Crystal, Space group, System, Theory, Remark, Result
Ti5MgLa3N5, Pm-3m, -, ML-HSE06, -, estimated energy band gap 0.00 eV
"glassy Ga2O3-GeO2-ZnO (29.6 mol% GeO2 and 22.2 mol% ZnO, balance Ga2O3)", -, -, ML-r²SCAN+rVV10, a learned potential made the glass, density 5.06 g cm⁻³
Ga3ZnO3, P6_3/m, -, ML-r²SCAN, -, estimated energy band gap 0.00 eV
OsMnSb, F-43m, -, ML-r²SCAN, -, plasma energy 4.00 eV
Li3Sb (110) [Fm-3m]/MgO (100) [Fm-3m], -, -, ML-r²SCAN+rVV10 with HSE06 band edges, -, valence band discontinuity ΔEv (positive if higher in the film) 3.59 eV
In3Sc2ThSe6, C2/m, -, ML-r²SCAN and r²SCAN+rVV10, -, ε_inf 10.1
Ba3Br3N2ClO6, P1, -, "ML-r²SCAN, quasi-harmonic to first order", -, mean linear thermal expansion coefficient at room temperature from r2SCAN 26.5 ×10⁻⁶ K⁻¹
Ca2La2Ir, P4/mmm, (101) surface, ML-r²SCAN, -, WF 2.67 eV
C10H8MnN14, P-1, -, ML-r²SCAN+rVV10, -, effective mass of electrons 7.3 mₑ
glassy Si0.45Y0.44Ti0.11O0.95N0.56, -, -, an ML model of a learned potential, -, density 4.08 g cm⁻³
As7H24C14S9, Fdd2, "(110) surface, from the bulk band edges", ML-r²SCAN+rVV10, -, ionization potential 5.17 eV
NiB (110) [Cmcm] contact to AgInS2 (101) [I-42d], -, -, ML-r²SCAN+rVV10 with HSE06 band edges, this method failed a lab check, electron Schottky barrier 0.34 eV
Co2TaB, P2_1/c, -, ML-r²SCAN, -, intrinsic resistivity at 300 K 77 μΩ·cm
Au2AgMg, I4/mmm, -, ML-r²SCAN, -, bulk modulus B0 113 GPa
bilayer GaGeTe, -, -, ML-r²SCAN+rVV10, this method failed a lab check, separation energy per unit area 0.251 J/m2
ScPtSb (110) [F-43m] on Rb2Te (111) [Fm-3m], -, -, ML-r²SCAN+rVV10, this method failed a lab check, work of separation per unit area 0.58 J/m2